amorphous Pr0.6Hf0.4O1.7 on monolayer MoTe2; ML-r2SCAN with hybrid band edges (remark: a learned potential made the glass; this method failed a lab check; 4f levels left out); CBO (barrier for electrons): 2.85 eV
silver orthoborate (R-3c, rhombohedral), strontium-for-silver substitution; ML-HSE06 (remark: further charges may be stable); (0/+) CTL above the VBM: 2.08 eV